Calculated results with some random noise added

{"compound": "ferroelectric orthorhombic HfO₂", "system": "magnesium–scandium complex (Mg_Hf–Sc_Hf)", "method": "approximate DFT-HSE06", "remark": "the host may rearrange around Mg_Hf–Sc_Hf(+1); the host may rearrange around Mg_Hf(+1)", "association energy (energy cost of separating the pair) for Mg_Hf• + Sc_Hf× -> (Mg_Hf–Sc_Hf)• [eV]": 0.96}
{"compound": "zinc-blende SiGe", "space_group": "F-43m", "system": "B on Ge's site next to interstitial O, an ordered alloy", "method": "approximate DFT-HSE06", "association energy (energy cost of separating the pair) for EF at the CBM [eV]": 0.84}
{"compound": "α-Al₂O₃", "space_group": "R3̄c, no. 167", "system": "chlorine–nitrogen complex (Cl_O–N_O)", "method": "approximate DFT-HSE06", "remark": "Cl_O–N_O(+4) may not be converged; the host may rearrange around Cl_O–N_O(+4); N_O(+4) may not be converged", "association energy (energy cost of separating the pair) for EF at the VBM [eV]": -0.3}
{"compound": "4H-SiC", "system": "boron dopant on a carbon site next to a vanadium dopant on a silicon site", "method": "approximate DFT-HSE06", "(-1/-2) charge transition level above the VBM [eV]": 2.56}
{"compound": "β-Ga₂O₃", "space_group": "C2/m, no. 12", "system": "sulfur–hydrogen complex (S_O–Hᵢ)", "method": "approximate DFT-HSE06", "remark": "at or just beyond a band edge in HSE06", "(+1/-1) charge transition level above the VBM [eV]": 4.22}
{"compound": "diamond cubic Si", "space_group": "Fd-3m", "system": "Bi on Si's site next to a vacancy of Si", "method": "approximate DFT-HSE06", "remark": "at or just beyond a band edge in HSE06", "(+2/+1) charge transition level above the VBM [eV]": -0.18}
{"compound": "monoclinic ZrO2", "space_group": "P21/c", "system": "Hf on Zr's site next to Ti on Zr's site", "method": "approximate DFT-HSE06", "(0/-1) charge transition level above the VBM [eV]": 3.6}
{"compound": "cubic In₂O₃", "space_group": "Ia3̄, no. 206", "system": "Geᵢ migration, bixbyite, 2+ charge state", "method": "approximate DFT-HSE06", "3D migration barrier [eV]": 0.7}
{"compound": "zircon (ZrSiO₄)", "system": "vacancy–hydrogen complex (V_Si–Hᵢ)", "method": "approximate DFT-HSE06", "remark": "the host may rearrange around v_Si–H_i(0); the host may rearrange around v_Si(-1); v_Si can rearrange into a lower defect", "association energy (energy cost of separating the pair) for V_Si′ + Hᵢ• -> (V_Si–Hᵢ)× [eV]": 2.38}
{"compound": "diamond-cubic Ge", "space_group": "Fd3̄m, no. 227", "system": "sulfur–sulfur complex (S_Ge–S_Ge)", "method": "approximate DFT-HSE06", "association energy (energy cost of separating the pair) for neutral pair from neutral constituents [eV]": 1.44}
{"compound": "HfSiO4", "space_group": "I41/amd", "system": "N on O's site next to Si on Hf's site", "method": "approximate DFT-HSE06", "association energy (energy cost of separating the pair) for neutral pair from neutral constituents [eV]": 0.86}
{"compound": "monoclinic HfZrO₄", "space_group": "Pc, no. 7", "system": "scandium–scandium complex (Sc_Hf–Sc_Hf), an ordered alloy", "method": "approximate DFT-HSE06", "(0/-2) charge transition level above the VBM [eV]": 1.29}
{"compound": "alpha-quartz SiO2", "space_group": "P3221", "system": "F on O's site next to Zr on Si's site", "method": "approximate DFT-HSE06", "association energy (energy cost of separating the pair) for F_O′ + Zr_Si× -> (F_O–Zr_Si)′ [eV]": 0.92}
{"compound": "hexagonal AlN", "space_group": "P6₃mc, no. 186", "system": "Niᵢ migration, wurtzite, 2+ charge state, unpaired electrons: 2", "method": "approximate DFT-r2SCAN", "energy barrier for migration within the (0 0 1) plane [eV]": 1.91}
{"compound": "wurtzite GaN", "space_group": "P6₃mc, no. 186", "system": "indium–vacancy complex (In_Ga–V_N)", "method": "approximate DFT-HSE06", "association energy (energy cost of separating the pair) for In_Ga× + V_N•• -> (In_Ga–V_N)•• [eV]": 0.47}
{"compound": "hexagonal ZnO", "space_group": "P6₃mc, no. 186", "system": "Pᵢ migration, wurtzite, 5+ charge state", "method": "approximate DFT-r2SCAN", "remark": "r2SCAN's barrier changed by +0.45 eV from the smaller supercell to the larger, so it may not be converged in the cell's size; In r2SCAN another form that isn't compact lies up to 0.2 eV below the one that the barrier counts from", "3D migration barrier [eV]": 2.71}
{"compound": "CoSi2", "space_group": "Fm-3m", "system": "P migration by the vacancy mechanism, fluorite-type, on Si's site, paired with a vacancy of Si", "method": "approximate DFT-r2SCAN", "3D migration barrier [eV]": 2.24}
{"compound": "h-BN", "space_group": "P63/mmc", "system": "Al on B's site next to C on N's site", "method": "approximate DFT-HSE06", "association energy (energy cost of separating the pair) for Al_B× + C_N• -> (Al_B–C_N)• [eV]": 0.43}